compound  symmetry  functional  predicted VBM–CBM gap [eV]
Ba3Ag2Al7  Cmcm  ML-r2SCAN meta-GGA  0.0